Estimated by a model fitted to DFT

Crystal	Space group	System	Method	Remark	Result
Si2N2O	Cmc21	Na on Si's site next to Te on N's site	surrogate HSE06	shallow levels aren't counted	(+2/+1) level measured from the valence band maximum 0.94 eV
MgO	Fm-3m	one Fe atom in place of a host Mg atom immediately neighbouring Cl on the O sublattice	estimated HSE06	-	binding energy when E_F lies at mid-gap 0.18 eV
HfZrO4	Pc	single N atom replacing O in the first coordination shell of Ag substituting for Hf, an ordered alloy	surrogate HSE06	-	binding energy for Ag_Hf(-3) + N_O(-1) → Ag_Hf–N_O(-4) -0.48 eV
4H-SiC	P63mc	Zr on C's site next to a vacancy of C	ML-HSE06	-	binding energy of the -2 complex 2.55 eV
Si-I	-	Na_Si-V_Si complex	ML-predicted HSE06	shallow levels aren't counted	transition level above valence band (+1/0) 0.25 eV
m-HfO2	-	first-neighbour pair formed by Na substituting for Hf and C substituting for O	surrogate HSE06	-	pair binding energy at total charge +5 3.69 eV
GeO2	-	interstitially diffusing W in the 0 charge state, α-quartz	surrogate r2SCAN	-	migration energy 1.8 eV
monoclinic ZrO2	-	Be_Zr substitution next to a P atom occupying a Zr site	ML-predicted HSE06	shallow levels aren't counted	transition level above valence band (+1/-1) 1.4 eV
rhombohedral LaAlO3	R-3c	Ga_Al substitution next to an extra, interstitial Al atom	ML-estimated HSE06	shallow levels aren't counted	thermodynamic charge transition level (+3/+1) from the valence band 4.41 eV
cubic BN	-	Li_B substitutional defect adjacent to Si at a site normally held by B	ML-HSE06	-	neutral binding energy 5.83 eV
zinc-blende ZnS	F-43m	pair made of substitutional Nb on the Zn site and an interstitial vanadium atom	ML-estimated HSE06	-	E_bind (> 0 is attractive) for (Nb_Zn–vanadiumᵢ)⁰ from Nb_Zn⁰ + vanadiumᵢ⁰ 1.24 eV
zinc-blende GaSb	-	nearest-neighbour pair of substitutional N on the Sb site and the Ni_i defect	ML-estimated HSE06	-	binding energy (positive if they attract) (N_Sb(0) + Ni_i(0) → N_Sb–Ni_i(0)) 0.26 eV
crystalline InGaZnO4, with Ga and Zn ordered in rows	-	Al occupying one Ga site immediately neighbouring Mn on the Zn sublattice	ML-estimated HSE06	-	binding energy (positive if they attract) (between neutral defects) -0.01 eV
wurtzite BeO	-	interstitial vanadium atom next to an interstitial Fe atom	estimated HSE06	-	E_bind ((Feᵢ–vanadiumᵢ)⁺ formed from Feᵢ⁰ + vanadiumᵢ⁺, isolated defects minus complex) 1.15 eV
β-Ga2O3	-	nearest-neighbor pair of a Nb_Ga substitution and indium substituting for gallium	ML-estimated HSE06	shallow levels aren't counted	transition level above valence band (+2/+1) 2.79 eV
fluorite-type CoSi2	-	Sn substituting Si and migrating via a Si vacancy	surrogate r2SCAN	-	energy barrier for diffusion (excluding formation) 2.13 eV